Within ML-HSE06, Ni2Ti8MgO19 [P42/mmc, #131] is found to have an optical permittivity ε_opt of 5.03.
Within ML-r²SCAN, ZnAgAsS3 [P-1, #2] is found to have an optical permittivity ε_opt of 6.90.
Within ML-HSE06, Bi2YO4Br [P4/mmm, #123] is found to have an optical permittivity ε_opt of 5.11.
Cs6Te3Pd3CO20 [C2/m, #12] was studied in ML-HSE06, on the structure from r2SCAN, where its optical permittivity ε_opt equals 3.29.
ZnYCsTe3 [Cmcm, #63] was studied in ML-HSE06, where its optical permittivity ε_opt equals 5.87.
Within ML-HSE06, SrN2H6I2 [C2/m, #12] is found to have an optical permittivity ε_opt of 2.96.
Within ML-r2SCAN and r2SCAN+rVV10, InScBaSe2S2 [Cm, #8] is found to have an optical permittivity ε_opt of 6.13.
Within ML-r²SCAN, Sc4Ag3LiS8 [R-3m, #166] is found to have an optical permittivity ε_opt of 7.90.
Cd2ZnSe3 [Imm2, #44] was studied in ML-r2SCAN and r2SCAN+rVV10, where its optical permittivity ε_opt equals 6.53.
Within ML-r2SCANh, BiY2K3O6 [Cc, #9] is found to have an optical permittivity ε_opt of 3.60.
KPO3 [R-3, #148] was studied in ML-r2SCANh, where its optical permittivity ε_opt equals 2.43.
Ca7Sr24GeO32 [R3m, #160] was studied in ML-HSE06, where its optical permittivity ε_opt equals 3.43.
Within ML-r2SCANh, TaHfYO6 [P312, #149] is found to have an optical permittivity ε_opt of 4.02.
Within ML-HSE06, Tl2Sb2TeSeS2 [P-1, #2] is found to have an optical permittivity ε_opt of 14.0.
PtLaAsO6 [Cm, #8] was studied in ML-HSE06, where its optical permittivity ε_opt equals 4.36.
La9Mg5Sc6In5S35 [R3] was studied in ML-r²SCAN, where its r2SCAN electronic dielectric constant equals 6.76.